Q: What does ML-DFT (r2SCAN) give for IrAs2 (Fm-3m, no. 225)?
A: The resistivity at 300 K is 43 μΩ cm.

Task: estimate the ML-hybrid DFT (HSE06) result for Na4Sc3Si3O12I (P-43n, no. 218).
Answer: estimated band gap 5.5 eV

Task: estimate the ML-DFT (r2SCAN) result for MgPt5Fe4 (P4/mmm, no. 123).
Answer: bulk modulus 196 GPa

Task: estimate the ML-r²SCAN+rVV10 result for ordered GeSe0.4S1.6 (Ibam, no. 72).
Answer: estimated band gap 1.9 eV

Task: estimate the ML-hybrid DFT (HSE06) result for Hf2Ti4AlCuBi5 (Cmcm, no. 63).
Answer: estimated band gap 0.0 eV

Q: What does ML-DFT (r2SCAN) give for La16Nb42Ga10NiRu7 (R3m, no. 160)?
A: The shear modulus is 38 GPa.

Q: What does ML-DFT (r2SCAN) give for a-Co0.56Mo0.2Si0.05B0.19 (remark: a learned potential made the glass)?
A: The density is 8.6 g/cm³.

Task: estimate the ML-r²SCAN+rVV10 result for the Cu(001)/CdF2(110) interface (remark: this method failed a lab check).
Answer: work of separation 1.2 J/m²